## LaPt2 on GaAs(001)
ML-r2SCAN results
specific interfacial energy: 0.11 J m-2